Machine-learning estimates, not calculations

Within ML-predicted HSE06, the nearest-neighbour pair of one Br atom in place of a host O atom and one Na atom in place of a host Zr atom in Hf0.5Zr0.5O2 in hafnia's polar orthorhombic form, with Hf and Zr in alternate (001) planes (remark: shallow levels aren't counted) is found to have a 0/-2 ionization level above the VBM of 1.74 eV.

Within ML-predicted r2SCAN, mobile interstitial Pd in charge state +3 in In2O3 (Ia-3) (bixbyite) is found to have an activation energy for migration of 1.28 eV.

Within ML-estimated HSE06, Fe on interstitial sites with charge +1 in WSe2 (P63/mmc) (bulk 2H) is found to have a migration barrier of 0.86 eV.

Within ML-r2SCAN, interstitially diffusing Sr in the +2 charge state in Y2O3 (bixbyite) is found to have a migration barrier of 1.81 eV.